Surrogate-model predictions for real and hypothetical materials (not simulated directly)

ML-r2SCAN meta-GGA run on ZnMn3F8 [C222], (061) surface finished: ionisation energy = 5.9 eV
ML-r2SCAN+rVV10 run on BiSc3Te6 [P21/m], (20-1) surface finished: ionisation energy = 4.9 eV
ML-r2SCAN meta-GGA run on CaHfO3 (calcium hafnate) [R3c], (11-20) face finished: ionisation energy = 6.3 eV
ML-r2SCAN+rVV10 run on In4Se3S3 [I41md], (110) face finished: ionisation energy = 6.0 eV
ML-r2SCAN meta-GGA run on RhOCl [P63mc], (10-10) surface finished: ionisation energy = 6.1 eV
ML-r2SCAN+rVV10 run on Sr2NiO3 [P-421m], (001) face finished: ionisation energy = 2.7 eV
ML-r2SCAN meta-GGA run on Hf3Ga6SeO17 [R-3], (0001) face finished: ionisation energy = 6.7 eV
ML-DFT-LDA run on InAl2Te3 [C2/m], (31-2) face finished: ionisation energy = 5.2 eV
ML-r2SCAN meta-GGA run on Sc8Ge2O15 [C2/m], (10-1) surface finished: ionisation energy = 5.3 eV
ML-r2SCAN+rVV10 run on Tl2HN3F12 [Immm], (112) face finished: ionisation energy = 8.9 eV
ML-r2SCAN meta-GGA run on HgMg2CdO4 [P2/m], (001) face finished: ionisation energy = 5.2 eV
ML-r2SCAN meta-GGA run on BaY2S4 [C2/m], (100) face finished: ionisation energy = 4.3 eV